## ZrTiO4 (P2/c), (011) surface
ML-r2SCAN+U results
surface energy: 1.33 J/m2